Formula, Method, Remark, Density (d) [g cm⁻³]
amorphous Ag42Si31Zn27 oxide, ML-r²SCAN+rVV10, a learned potential made the glass, 5.20
48.1In2O3·31.1SiO2·20.7MgO glass, ML-r²SCAN+rVV10, a learned potential made the glass, 5.55